| formula | functional | remark | barrier height ΦBn [eV] |
|---|---|---|---|
| C2/m Gd3BiO3 (100) contacted by Fm-3m ScSe (100) | ML-r2SCAN+rVV10 with HSE06 band edges | this method failed a lab check; 4f levels left out | 0.8 |
| F-43m BAs (110) contacted by C2/m NbAs2 (001) | ML-r2SCAN+rVV10 with HSE06 band edges | this method failed a lab check | 1.5 |
| Pbam PbZrO3 (011) contacted by P42/mnm RuO2 (110) | ML-r2SCAN+rVV10 with HSE06 band edges | this method failed a lab check | 2.3 |
| Pnnm FeP2 (001) contacted by P4/mbm Nb3Si2 (111) | ML-r2SCAN+rVV10 with HSE06 band edges | this method failed a lab check | 0.7 |
| F-43m BAs (100) contacted by I4/mmm WSi2 (001), lattice match 2 | ML-r2SCAN+rVV10 with HSE06 band edges | this method failed a lab check | 1.4 |
| P63/mmc MoTe2 (0001) contacted by Fm-3m Ag (110) | ML-r2SCAN+rVV10 with HSE06 band edges | this method failed a lab check | 0.3 |
| R-3m CuAlO2 (01-12) contacted by P42/mnm RuO2 (110) | ML-r2SCAN+rVV10 with HSE06 band edges | this method failed a lab check | 2.7 |
| Fm-3m HfO2 (111) contacted by R-3m B13C2 (01-12) | ML-r2SCAN+rVV10 with HSE06 band edges | this method failed a lab check | 1.7 |
| Fmmm Cs2P3 (111) contacted by Cmcm TaB (001), lattice match 2 | ML-r2SCAN+rVV10 with HSE06 band edges | this method failed a lab check | 0.6 |
| Pm-3m Ba3SnO(110) on P-4m2 Ga2AsP(100) [zincblende (110)] | ML-r2SCAN+rVV10 with HSE06 band edges | this method failed a lab check | 0.9 |
| Fd-3m Bi2Sn2O7 (110) contacted by P42/mnm MoO2 (100) | ML-r2SCAN+rVV10 with HSE06 band edges | this method failed a lab check | 1.0 |
| Fm-3m NaCl (110) contacted by P63/mmc La (0001) | ML-r2SCAN+rVV10 with HSE06 band edges | this method failed a lab check | 1.0 |
| I-42d CuBSe2 (110) contacted by P42/mnm RuO2 (100) | ML-r2SCAN+rVV10 with HSE06 band edges | this method failed a lab check | 1.9 |
| P21/c ZrO2 (110) contacted by Fm-3m LaS (100) | ML-r2SCAN+rVV10 with HSE06 band edges | this method failed a lab check | 0.6 |
| Pbcn MgNb2O6 (010) contacted by P21/c MoO2 (10-1) | ML-r2SCAN+rVV10 with HSE06 band edges | this method failed a lab check | 1.5 |
| P4mm PbTiO3 (100) contacted by Pm-3m Fe4N (100), lattice match 2 | ML-r2SCAN+rVV10 with HSE06 band edges | this method failed a lab check | 0.5 |
| Pm-3n Nb3Sn(110) on P21/c Ba3As14(010) | ML-r2SCAN+rVV10 with HSE06 band edges | this method failed a lab check | 1.1 |
| Pmn21 Si2SO7 (010) contacted by Fm-3m PtSn2 (111) | ML-r2SCAN+rVV10 with HSE06 band edges | this method failed a lab check | 2.0 |
| I-42d MgSiAs2 (110) contacted by P-3m1 Sc2C (0001), lattice match 3 | ML-r2SCAN+rVV10 with HSE06 band edges | this method failed a lab check | 0.4 |
| P63mc AlN (11-20) contacted by R-3m Pt3Te4 (0001), lattice match 4 | ML-r2SCAN+rVV10 with HSE06 band edges | this method failed a lab check | 3.6 |
| Pmn21 Ag3AsSe4 (010) contacted by P-6m2 MoP (10-11) | ML-r2SCAN+rVV10 with HSE06 band edges | this method failed a lab check | 0.3 |
| Fm-3m TiC(100) on P4/nmm WO3(001) | ML-r2SCAN+rVV10 with HSE06 band edges | this method failed a lab check | -0.6 |
| P-43m Cu3TaS4 (110) contacted by R-3c Ni3C (01-12), lattice match 2 | ML-r2SCAN+rVV10 with HSE06 band edges | this method failed a lab check | 1.3 |
| Fm-3m CdF2 (110) contacted by P42/mnm RuO2 (110), lattice match 3 | ML-r2SCAN+rVV10 with HSE06 band edges | this method failed a lab check | 0.7 |